# Approximate values from a learned model for real and hypothetical materials (not first-principles results)

[ML-r²SCAN+rVV10] tetragonal YTeCl [#129] (remark: without LO-TO splitting): ω_max(Γ) = 244 1/cm
[ML-r²SCAN+rVV10] La12Mg2CuSb3Se15 [Amm2] (remark: without LO-TO splitting): ω_max(Γ) = 236 1/cm
[ML-r2SCAN] La(OH)3 [P63/m] (remark: without LO-TO splitting): ω_max(Γ) = 3775 1/cm
[ML-r²SCAN+rVV10] Cs4OF2 [Cmmm] (remark: without LO-TO splitting): ω_max(Γ) = 292 1/cm
[ML-r²SCAN+rVV10] trigonal Ga₂Ge₂SeS [#156] (remark: without LO-TO splitting): ω_max(Γ) = 342 1/cm
[ML-r²SCAN+rVV10] triclinic PdSI₂ [#2] (remark: without LO-TO splitting): ω_max(Γ) = 449 1/cm
[ML-HSE06] MgTiTa2O8 [C2/c] (remark: without LO-TO splitting): ω_max(Γ) = 881 1/cm
[ML-r2SCAN] hexagonal BaGeTeO₆ [#188] (remark: without LO-TO splitting): ω_max(Γ) = 723 1/cm
[ML-r²SCAN+U] monoclinic SrMn₃InSO₇ [#5] (remark: without LO-TO splitting): ω_max(Γ) = 785 1/cm
[ML-r2SCAN] LiCoV4O8 [Imm2] (remark: without LO-TO splitting): ω_max(Γ) = 683 1/cm
[ML-r2SCAN] rooseveltite (BiAsO₄) (remark: without LO-TO splitting): ω_max(Γ) = 865 1/cm
[ML-r2SCAN] rhombohedral yttrium indium ruthenium oxide (Y₃InRu₄O₁₄) [#166] (remark: without LO-TO splitting): ω_max(Γ) = 711 1/cm
[ML-r²SCAN+U+rVV10] Li2TiMn2VF12 [R3m] (remark: without LO-TO splitting): ω_max(Γ) = 608 1/cm
[ML-r2SCAN] orthorhombic strontium aluminum oxide (Sr₆Al₇O₁₆) [#67] (remark: without LO-TO splitting): ω_max(Γ) = 909 1/cm
[ML-r2SCAN] cubic PdSbS [#198] (remark: without LO-TO splitting): ω_max(Γ) = 289 1/cm
[ML-r²SCAN+U] orthorhombic yttrium nickel rhodium oxide (YNiRhO₄) [#74] (remark: without LO-TO splitting): ω_max(Γ) = 626 1/cm
[ML-r2SCAN] tetragonal H₂₀C₂₄SN₂O₈ [#111] (remark: without LO-TO splitting): ω_max(Γ) = 3367 1/cm
[ML-r²SCAN+rVV10] LaSI [R-3m] (remark: without LO-TO splitting): ω_max(Γ) = 265 1/cm
[ML-r²SCAN+rVV10] cubic strontium bismuth oxide (Sr₄Bi₆O₁₉) [#197] (remark: without LO-TO splitting): ω_max(Γ) = 662 1/cm
[ML-r2SCAN] tetragonal LiYOSe [#129] (remark: without LO-TO splitting): ω_max(Γ) = 562 1/cm
[ML-r2SCAN] Mo2NiP [P21/m] (remark: without LO-TO splitting): ω_max(Γ) = 399 1/cm
[ML-HSEsol] CaHgO2 [R-3m] (remark: without LO-TO splitting): ω_max(Γ) = 694 1/cm
[ML-r2SCAN] monoclinic Rb₂CdSnSeS₃ [#8] (remark: without LO-TO splitting): ω_max(Γ) = 351 1/cm
[ML-r2SCAN] monoclinic Eu₂(CO₂)Cl₂ [#4] (remark: without LO-TO splitting): ω_max(Γ) = 1852 1/cm